# Predictions of a model fitted to DFT for real and hypothetical materials (not first-principles results)

compound  space group  method  predicted band gap [eV]
cesium sodium calcium chloride (Cs2NaCaCl5)  Cmc2_1  ML-hybrid DFT (HSE06)  6.30
Mn2Ca2OCl5  C2/m  ML-hybrid DFT (HSE06)  4.50
Pb2BrClF2  P4/nmm  ML-hybrid DFT (HSE06)  4.02
Rb2Sn2TePd2S14  C2/m  ML-hybrid DFT (HSE06)  2.18
bismuth titanium oxide (Bi2Ti3O9)  P-3m1  ML-hybrid DFT (HSE06)  3.08
In2H8BrO2As  P21/c  ML-hybrid DFT (HSE06)  2.98
yttrium titanium oxide (Y4Ti3O12)  R-3  ML-G0W0 with spin-orbit coupling  4.95
Zr4YbGe2P10  C2/m  ML-hybrid DFT (HSE06)  0.00
In2BaSe2S2  F222  ML-DD-r²SCANH with spin-orbit coupling  3.60
TaCoRuIn intermetallic  Pna2_1  ML-hybrid DFT (HSE06)  0.00
potassium scandium chloride (KScCl4)  I4_1/a  ML-hybrid DFT (HSE06)  5.71
calcium manganese chromium oxide (CaMnCr2O8)  Pnna  ML-hybrid DFT (HSE06)  2.39
strontium magnesium selenide (SrMgSe2)  Pmmn  ML-hybrid DFT (HSE06)  2.96
ordered Al0.5In0.5Si1.5Sn1.5S6  P-1  ML-hybrid DFT (HSE06)  2.49
Al2Sr10ClF25  Fd-3m  ML-hybrid DFT (HSE06)  8.09
cesium nickel fluoride (Cs2NiF5)  P4/mmm  ML-hybrid DFT (HSE06)  3.68